Every entry in this file is a machine-learned estimate of what the listed functional would return, not a calculated or measured result. Some random noise has been added.

In the case of B substituting for Ge at the plane of contact between YC2 (relaxed from COD 1532420) and Ge(111) (remark: an idealized interface), the interfacial segregation energy (energy at the preferred interface site, taking the semiconductor interior as zero) from estimated r²SCAN is -0.29 eV.
Question: For interstitial H at the Ge(110) face beneath a layer of Sb (remark: an idealized interface), what is the interface segregation energy in estimated r²SCAN? Answer: -1.0 eV.
We report the estimated r²SCAN work of separation after relaxation for the In(101)/Mo-ended SrMoO3(001) interface after the addition of a sheet density of 3.8e14 Cl atoms per cm² (remark: not checked against measurements) as 0.45 J/m^2.
The entry for the Cr(110)/Ta2C(01-11) junction incorporating 5.7 atoms/nm² of N (remark: not checked against measurements) records the estimated r²SCAN relaxed film-substrate work of separation as 3.6 J/m^2.
The entry for the Ni_{i}–Ta_{i} center in A-lanthanum oxide records the estimated HSE06 binding energy Eb (neutral pair from neutral constituents, positive means attraction) as 1.55 eV.
The binding energy (positive if they attract) (between neutral defects) obtained with estimated HSE06 for Ca on Be's site next to Zr on Be's site in wurtzite BeO (P63mc) is about 0.4 eV.
The entry for Bi on In's site next to F on O's site in InGaZnO4 (P2/m, an ordered alloy) records the estimated HSE06 binding energy Eb (> 0 is attractive) for neutral pair from neutral constituents as 0.50 eV.
Here the pairing energy (positive if bound) for neutral defects for a Ga(Sn)-B(Sn) pair in α-SnO (P4/nmm, No. 129) is given by estimated HSE06 as about 0.5 eV.
The value we adopt for the estimated HSE06 binding energy E<sub>b</sub> (energy cost of separating the pair) for neutral pair from neutral constituents of a Ta interstitial neighboring a Sc interstitial (Ta<sub>i</sub>–Sc<sub>i</sub>) in zinc-blende indium phosphide (#216) is about 0.57 eV.
For a system consisting of interstitial Ta at the plane of contact between a-In0.8Nb0.2O1.7 and Si(001) (remark: an idealized interface; a learned potential made the glass), the estimated r²SCAN segregation energy (negative when the best interface site is more stable than a site inside the semiconductor) is about -3.0 eV.
Applied to a complex of palladium at an interstitial site and ruthenium at an interstitial site in A-La2O3, estimated HSE06 gives the pairing energy (positive if bound) for neutral defects as 0.77 eV.
